Estimates for ideal, clean interfaces

Crystal & Functional & Remark & Work of separation W_sep [J/m²] \\
\hline
tetragonal CuAu(110)/orthorhombic SrCaSi(001) junction & ML-predicted r²SCAN+rVV10 & this method failed a lab check: work of separation & 2.03 \\
tetragonal Mo5Si3(100)/hexagonal LiO(10-12) junction & ML-predicted r²SCAN+rVV10 & this method failed a lab check: work of separation & 5.2 \\
cubic ZrB12(100)/orthorhombic Nb2C(100) junction & ML-predicted r²SCAN+rVV10 & - & 4.51 \\
cubic YZn(100)/cubic TbHg(111) junction & ML-predicted r²SCAN+rVV10 & - & 2.46 \\
Fm-3m Co(111) on F-43m AlSb(110) & ML-predicted r²SCAN+rVV10 & this method failed a lab check: work of separation & 2.04 \\
orthorhombic Sc2Te3(001)/cubic Ge(110) junction & ML-predicted r²SCAN+rVV10 & - & 1.19 \\
Pa-3 CuS2(100) on Pm-3m ZrRh3(110) & ML-predicted r²SCAN+rVV10 & - & 3.14 \\
tetragonal BaTe2(112)/cubic CaO(100) junction & ML-predicted r²SCAN+rVV10 & - & 0.48 \\
orthorhombic Ga(111)/cubic Nb3Pt(110) junction & ML-predicted r²SCAN+rVV10 & - & 3.95 \\
hexagonal Hf(0001)/hexagonal V2AlC(0001) junction & ML-predicted r²SCAN+rVV10 & - & 4.6 \\
tetragonal Ir3Si(001)/cubic Nb3Sn(100) junction & ML-predicted r²SCAN+rVV10 & - & 5.35 \\
trigonal La2O2S(0001)/hexagonal CdS(10-10) junction & ML-predicted r²SCAN+rVV10 & - & 0.88 \\
tetragonal Ca4Sb2O(001)/cubic CsPbF3(100) junction & ML-predicted r²SCAN+rVV10 & - & 0.85 \\
Pm-3m Sc3InN(110) on Cmcm Nb2B3(010) & ML-predicted r²SCAN+rVV10 & - & 2.38 \\
hexagonal V2GaC(0001)/tetragonal In(101) junction & ML-predicted r²SCAN+rVV10 & - & 2.99 \\
cubic Mo3Ge(111)/trigonal CaCd2As2(0001) junction & ML-predicted r²SCAN+rVV10 & this method failed a lab check: work of separation & 2.11 \\
cubic KZnF3(110)/tetragonal AgAlS2(101) junction & ML-predicted r²SCAN+rVV10 & - & 1.07 \\
Sr-terminated SrZrO3(010) (orthorhombic perovskite structure)/Ba(110) interface & ML-predicted r²SCAN+rVV10 & this method failed a lab check: a work of adhesion's change between two substrates & 0.82 \\
tetragonal CuPN2(100)/cubic InAs(111)A junction & ML-predicted r²SCAN+rVV10 & - & 1.77 \\
hexagonal Ru(0001)/hexagonal Y5Si3(0001) junction & ML-predicted r²SCAN+rVV10 & - & 3.88 \\
cubic ThTe(111)/cubic Al(111) junction & ML-predicted r²SCAN+rVV10 & - & 2.07 \\
tetragonal W5Si3(101)/tetragonal ZnF2(101) junction & ML-predicted r²SCAN+rVV10 & this method failed a lab check: work of separation & 1.47 \\
cubic MgPd(100)/cubic HfB12(111) junction & ML-predicted r²SCAN+rVV10 & - & 3.55 \\
tetragonal AlInAs2(112) [zincblende (110)]/cubic CdS(110) junction & ML-predicted r²SCAN+rVV10 & - & 1.42 \\